# Surrogate-model predictions (not calculations)

| Crystal | Space group | Functional | Remark | Result |
|---|---|---|---|---|
| fcc Pt(111)/rock-salt MgO(100) contact, lattice match 2 | - | ML-r2SCAN+rVV10 with HSE06 band edges | this method failed a lab check | E_c − E_F at the interface 4.36 eV |
| Rb7PS6 | R-3 | ML-r²SCAN | - | elastic shear modulus 8.0 GPa |